Predictions of a model fitted to DFT (not first-principles results)

[ML-r2SCAN and r2SCAN+rVV10] Sr2CaTe3 (P-3m1): low-frequency dielectric constant = 11
[ML-r2SCAN+rVV10] trigonal Co2AlSi2(01-11) on a fluorite ThO2(111) substrate (remark: this method failed a lab check): ideal work of separation (W_sep) = 1.2 J m⁻²
[ML-DFT (r2SCAN)] Na6AlO3 (P-1): bulk modulus = 18 GPa
[ML-HSE06 + spin-orbit coupling] Hg0.5Zn0.375Mg0.125S/In0.3125Al0.5Ga0.1875P interface (substrate: GaAs(001)) (remark: this method failed a lab check): band offset VBM(Hg0.5Zn0.375Mg0.125S) − VBM(In0.3125Al0.5Ga0.1875P) = -0.5 eV
[ML-r2SCAN+rVV10 with HSE06 band edges] MgSnP2 (P4_12_12, no. 92), V_Mg (remark: further charges may be stable): acceptor ionization energy (0/−1) = 1.0 eV
[ML-r2SCAN+rVV10] Ca2TeS (P-42m): bulk modulus = 31 GPa
[ML-DFT (r2SCAN)] amorphous Mo94Ba6 oxynitride with 20% N (remark: a learned potential made the glass): low-frequency dielectric constant = 17
[ML-hybrid DFT (HSE06)] silicon aluminum oxynitride glass (Si0.68Al0.32O1.038N0.535) (remark: a learned potential made the glass): estimated energy gap including band tails = 4.6 eV
[ML-r2SCAN+rVV10 with HSE06 band edges] cuprite Cu2O(111)/cubic AlAs(110) interface: band offset VBM(Cu2O) − VBM(AlAs) = -0.1 eV
[ML-r2SCANh] LiTaSiO5 (Pnma, no. 62): formation enthalpy = -3.0 eV/atom
[ML-r2SCAN+rVV10] FeCoRhSbNi4 (Cmc2_1, no. 36): formation enthalpy = -0.1 eV/atom
[ML-DFT (r2SCAN)] orthorhombic antiperovskite Ca3SiO (Pnma, no. 62), Ca_Si–Si_Ca double antisite, charge: 0: E_f (close antisite pair) = 7.9 eV
[ML-r2SCAN+rVV10] TiMo7 (R-3m, no. 166), (01-12) surface plane: E_surf = 3.5 J m⁻²
[ML-r2SCAN with HSE06 band edges] ZrNi2Ga–GaN(000-1) interface (remark: this method failed a lab check): n-type barrier height = 1.0 eV
[ML-HSE06 + spin-orbit coupling] In0.3125Ga0.6875As0.0625Sb0.9375/AlAs0.125Sb0.875 interface (substrate: InAs(001)) (remark: this method failed a lab check): band offset CBM(AlAs0.125Sb0.875) − CBM(In0.3125Ga0.6875As0.0625Sb0.9375) = 0.6 eV
[ML-r2SCAN+rVV10] rhombohedral Bi(01-12) on a tetragonal ZrO2(100) substrate (remark: this method failed a lab check): ideal work of separation (W_sep) = 0.5 J m⁻²